rutile-type IrO₂(101) with an Al(111) overlayer was studied in ML-r2SCAN+rVV10 (remark: this method failed a lab check), where its work of separation (WoS) equals 3.87 J/m^2.
β-YF3-type YF₃(111) with a Pt(001) overlayer was studied in ML-r2SCAN+rVV10 (remark: this method failed a lab check), where its work of separation (WoS) equals 0.62 J/m^2.
ruthenium diboride-type RuB₂(110) with a K(110) overlayer was studied in ML-r2SCAN+rVV10 (remark: this method failed a lab check), where its work of separation (WoS) equals 1.47 J/m^2.
Within ML-r2SCAN+rVV10, Ti(0001) on B-ended Mo2B(001) (CuAl2 structure) (remark: this method failed a lab check) is found to have a work of separation (WoS) of 5.51 J/m^2.
rock salt-type KCl(001) with an In(101) overlayer was studied in ML-r2SCAN+rVV10 (remark: this method failed a lab check), where its work of separation (WoS) equals 0.25 J/m^2.
Sc-terminated aluminium diboride-type ScB₂(11−21) with a Ni(111) overlayer was studied in ML-r2SCAN+rVV10 (remark: this method failed a lab check), where its work of separation (WoS) equals 3.10 J/m^2.
bixbyite-type Y₂O₃(110) with a Pt(111) overlayer was studied in ML-r2SCAN+rVV10 (remark: this method failed a lab check), where its work of separation (WoS) equals 1.56 J/m^2.
Within ML-r2SCAN+rVV10, Zr-terminated 211 MAX-type Zr₂SnC(0001) with a Li(110) overlayer (remark: this method failed a lab check) is found to have a work of separation (WoS) of 2.09 J/m^2.
ZrO₂(110) (polar orthorhombic hafnia type) with an Al(111) overlayer was studied in ML-r2SCAN+rVV10 (remark: this method failed a lab check), where its work of separation (WoS) equals 1.45 J/m^2.
Within ML-r2SCAN+rVV10, fluorite-type NiSi₂(111) with a Re(0001) overlayer (remark: this method failed a lab check) is found to have a work of separation (WoS) of 3.75 J/m^2.
Within ML-r2SCAN+rVV10, La-terminated X1 oxyorthosilicate-type La₂SiO₅(010) with a Ni(111) overlayer (remark: this method failed a lab check) is found to have a work of separation (WoS) of 1.15 J/m^2.
Within ML-r2SCAN+rVV10, ζ-Fe2N-type Mo₂C(110) with a Ba(110) overlayer (remark: this method failed a lab check) is found to have a work of separation (WoS) of 2.17 J/m^2.
orthorhombic perovskite-type YAlO₃(100) with a TiAl(101) overlayer was studied in ML-r2SCAN+rVV10 (remark: this method failed a lab check), where its work of separation (WoS) equals 1.75 J/m^2.
Within ML-r2SCAN+rVV10, B-terminated aluminium diboride-type ZrB₂(0001) with an Ag(111) overlayer (remark: this method failed a lab check) is found to have a work of separation (WoS) of 2.94 J/m^2.
B-terminated aluminium diboride-type AlB₂(10−14) with a Pt(111) overlayer was studied in ML-r2SCAN+rVV10 (remark: this method failed a lab check), where its work of separation (WoS) equals 4.09 J/m^2.
Within ML-r2SCAN+rVV10, Sr-terminated cubic perovskite-type SrVO₃(001) with an Ir(111) overlayer (remark: this method failed a lab check) is found to have a work of separation (WoS) of 1.31 J/m^2.
Within ML-r2SCAN+rVV10, Ti-terminated 312 MAX-type Ti₃SiC₂(0001) with a CuAu(101) overlayer (remark: this method failed a lab check) is found to have a work of separation (WoS) of 4.16 J/m^2.
Within ML-r2SCAN+rVV10, zinc blende-type BAs(110) with a RuAl(110) overlayer (remark: this method failed a lab check) is found to have a work of separation (WoS) of 2.72 J/m^2.
scheelite-type LiYF₄(112) with a Ba(110) overlayer was studied in ML-r2SCAN+rVV10 (remark: this method failed a lab check), where its work of separation (WoS) equals 0.50 J/m^2.
Nb-terminated 211 MAX-type Nb₂AlC(0001) with a Sb(0001) overlayer was studied in ML-r2SCAN+rVV10 (remark: this method failed a lab check), where its work of separation (WoS) equals 2.14 J/m^2.
Within ML-r2SCAN+rVV10, Pd-terminated delafossite-type PdCoO₂(0001) with a Ni(001) overlayer (remark: this method failed a lab check) is found to have a work of separation (WoS) of 4.97 J/m^2.
Ta-terminated 211 MAX-type Ta₂AlC(0001) with an In(101) overlayer was studied in ML-r2SCAN+rVV10 (remark: this method failed a lab check), where its work of separation (WoS) equals 3.16 J/m^2.
Within ML-r2SCAN+rVV10, scheelite-type BaWO₄(001) with an Ag(111) overlayer (remark: this method failed a lab check) is found to have a work of separation (WoS) of 0.48 J/m^2.
MnP-type NiGe(011) with a Hf(0001) overlayer was studied in ML-r2SCAN+rVV10 (remark: this method failed a lab check), where its work of separation (WoS) equals 3.59 J/m^2.